# Neural-network predictions

ML-r2SCAN meta-GGA predicts that the neutral La vacancy (V_{La}) in La₂Al₃AgGe₃Ir (No. 146) (La-rich growth conditions) has a formation energy of the unrelaxed defect of 4.4 eV. ML-r2SCAN meta-GGA gives Y₃HfGa₅Ag₂Rh (No. 99) a bulk modulus divided by modulus of rigidity of 2.2. ML-r2SCAN meta-GGA gives Zr₄Se (No. 139) an ωp,min of 2.7 eV. ML-r2SCAN meta-GGA predicts that Y₃GaSi₃ (No. 44) has a Debye temperature (ΘD) of 451 K. ML-r²SCAN+rVV10 gives actinium fluoride (No. 176) an effective mass of electrons along the crystallographic c axis of 0.6 m₀. ML-r2SCAN meta-GGA gives Ca2CuPdIn4 (Amm2) an imaginary part of the interband dielectric function at 0.5 eV of 53. ML-r2SCAN meta-GGA predicts that Sr₅Dy₈Mg₄O₂₁ (No. 87) has a bulk modulus of 131 GPa. ML-r2SCAN meta-GGA gives Ag₅(AsO₄)Se (No. 129) a m* (hole polaron) of 1.3 m₀. ML-r²SCAN+rVV10 with HSE06 band edges predicts that the Ac(111)/Bi₄Te₃(10-11) interface (remark: this method failed a lab check) has a p-type Schottky barrier height of 0.2 eV. ML-r²SCAN+rVV10 and r²SCAN gives SnBrCl (Pnma) a mean LO phonon frequency ωLO of 20 meV. ML-r²SCAN+U gives CrRh₃O₆ (No. 61) a mass-specific isochoric heat capacity at 298 K of 0.39 J/g·K. ML-r2SCAN meta-GGA predicts that ZnMo₈N₄ (No. 87) has a universal anisotropy index (5G_V/GR + KV/KR − 6) of 0.23. ML-r²SCAN+rVV10 gives Ac₂TeS₂ (No. 164) an electron effective mass mn* (density of states) of 1.0 m₀. ML-r2SCAN meta-GGA gives Ca2Zn4Al3 (Cmce) a ρλ product along the least favorable axis of 21 ×10⁻¹⁶ Ω m². ML-r2SCAN meta-GGA gives CaSc₂TiO₆ (No. 146) (T = 300 K) a percentage of the inverse lifetime of heat-carrying phonons due to four-phonon collisions of 4.4. ML-r2SCAN meta-GGA predicts that Ti₂₁Nb₁₅In₂₁SiPt₃ (No. 187) has a N(EF) of 0.6 per eV per atom. ML-r2SCAN meta-GGA gives CsGaSe2 (I-42d) a predicted SOC-corrected band gap of 2.6 eV. ML-r²SCAN+U+rVV10 gives Rb₅Li₅Sn₅I₁₂Cl₈ (No. 82) a density-of-states mass md* for holes of 1.4 m₀. ML-r²SCAN+rVV10 gives Sn₃Ge₂WN₆ (No. 136) an average volume per atom of 14 Å³ per atom. ML-r²SCAN + SOC gives Co₃NiP₅O₁₉ (No. 7) a spin-orbit-induced spin splitting in the conduction band of 0 meV. ML-r²SCAN + SOC gives AuPSe2 (Cm) a VB spin-splitting coefficient α of 0.341 eV Å. ML-r2SCAN meta-GGA gives Pr₂Y₂Cr₄Si₅C₂ (No. 123) an ωp,min of 1.3 eV. ML-r²SCAN+U shifted to the HSE06 gap predicts that nickel bromate (No. 11) has an absorption threshold for vertical transitions at α = 10 μm⁻¹ of 5.2 eV. ML-r2SCAN meta-GGA gives MoHf₆VN₁₀ (No. 12) a magnetization M of 0.00 μ_B/atom.